# Values estimated by a neural network for real and hypothetical materials (not calculations)

Task: estimate the ML-DFT-r2SCAN result for orthorhombic Cu4Sn4Zr3 in Immm, No. 71.
Answer: vibrational free energy (298 K) -35 meV/atom

Q: What does ML-DFT-r2SCAN give for triclinic N4PrSc3 in P-1, No. 2?
A: The vibrational free energy (298 K) is 36 meV/atom.